Neural-network predictions for possibly hypothetical materials:

formula	space group	functional	hole mass [m_e]
BiH2F	#15	ML-DFT-r2SCAN	0.44
RaGeN2	Cmce	ML-DFT-r2SCAN	1.48
YScO2(O2)	Cm	ML-DFT-r2SCAN	2.24
Cs3Y9AlF33	#2	ML-DFT-r2SCAN	24.7